Surrogate-model predictions

ML-estimated HSE06 gives a nearest-neighbor pair of the O vacancy and W replacing a Ga atom in β-Ga2O3 (remark: shallow levels aren't counted) a location of ε(+4/+3) above the valence band edge of 1.78 eV.

surrogate HSE06 predicts that Fe on B's site next to a vacancy of N in bulk hexagonal BN (remark: shallow levels aren't counted) has a transition level above valence band (-1/-2) of 5.34 eV.